Crystal & Space group & Functional & Result \\
\hline
Tl2InPbBr7 & R3 & ML-hybrid DFT (HSE06) & estimated band gap E_g 2.92 eV \\
Ba3Sr6As4P6H8 & I4/mmm & ML-vdW-DF-cx & formation energy per atom -0.85 eV/atom \\
Zn4As6N12Se & P-1 & ML-DFT (r2SCAN) & electronic dielectric constant 5.18 \\
Os2ThIn & Fm-3m & ML-hybrid DFT (HSE06) & formation energy per atom 0.08 eV/atom \\